Learned estimates of DFT results for materials that may not exist:

We ran ML-r2SCAN on Lu2TiNb2RuS11 (P-1) and found that its isotropic average of the lattice thermal conductivity tensor at 300 K without isotopic disorder (phonon Boltzmann equation, r2SCAN meta-GGA) is 3.6 W/m-K.
We ran ML-r2SCAN+U on Ti7W6O30 (P1) (at 300 K) and found that its monoisotopic lattice thermal conductivity is 4.0 W/m-K.
We ran ML-r2SCAN on AgAlSiS4 (I-4) (temperature: 300) and found that its isotropic average of the lattice thermal conductivity tensor at 300 K without isotopic disorder (phonon Boltzmann equation, r2SCAN meta-GGA) is 2.56 W/m-K.
We ran ML-r2SCAN on Sr₂MgAlN₃ (P2₁, No. 4) (T/K = 300) and found that its monoisotopic lattice thermal conductivity is 5.7 W/m-K.
We ran ML-r2SCAN on Cu(SCN)₂ (copper dithiocyanate) (P6₃, No. 173) and found that its isotropic average of the lattice thermal conductivity tensor at 300 K without isotopic disorder (phonon Boltzmann equation, r2SCAN meta-GGA) is 1.15 W/m-K.
We ran ML-r2SCAN on Cu₂BeO₃ (Pmmn, No. 59) (T/K = 300) and found that its monoisotopic lattice thermal conductivity is 20.6 W/m-K.
We ran ML-r2SCAN+rVV10 on MgH₂ (magnesium dihydride) (Pnnm, No. 58) (T/K = 300) and found that its monoisotopic lattice thermal conductivity is 28.8 W/m-K.
We ran ML-r2SCAN on Ac₄MgSi₃O₁₃ (P6₃, No. 173) and found that its isotropic average of the lattice thermal conductivity tensor at 300 K without isotopic disorder (phonon Boltzmann equation, r2SCAN meta-GGA) is 1.39 W/m-K.
When Ag₂ReI₆ (P2₁/c, No. 14) (T/K = 300) is calculated with ML-r2SCAN+rVV10, the monoisotopic lattice thermal conductivity is 0.37 W/m-K.
When Sc₄Zn₃TcO₁₂ (Pbam, No. 55) is calculated with ML-r2SCAN, the isotropic average of the lattice thermal conductivity tensor at 300 K without isotopic disorder (phonon Boltzmann equation, r2SCAN meta-GGA) is 3.6 W/m-K.
When Cs2Mn2SbAs (P-1) is calculated with ML-r2SCAN, the isotropic average of the lattice thermal conductivity tensor at 300 K without isotopic disorder (phonon Boltzmann equation, r2SCAN meta-GGA) is 1.06 W/m-K.
When Rb₄CdIn₂Si₂₀ (P4₂/mmc, No. 131) (temperature: 300) is calculated with ML-r2SCAN, the isotropic average of the lattice thermal conductivity tensor at 300 K without isotopic disorder (phonon Boltzmann equation, r2SCAN meta-GGA) is 4.7 W/m-K.